Neural-network predictions

compound & symmetry & functional & estimated energy band gap [eV] \\
\hline
monoclinic CuCdZnAlTe$_{4}$ & Pc & an ML model of an optimally tuned hybrid with spin-orbit coupling & 2.16 \\
monoclinic Na$_{2}$SbB$_{3}$O$_{8}$ & P2$_{1}$/c & ML-HSE06 & 5.68 \\
Sc5LaS4 & I4/m & ML-HSE06 & 0.00 \\
B26H34P4 & P-1 & ML-HSE06 & 4.97 \\